{"compound": "NbGe2 on InGaAs2(110)", "method": "ML-r²SCAN", "interface energy [J/m²]": 1.09}
{"compound": "LiNbO2(0001) on CaTe(100)", "method": "ML-r2SCAN+rVV10 with HSE06 band edges", "valence offset (film less substrate) [eV]": 1.59}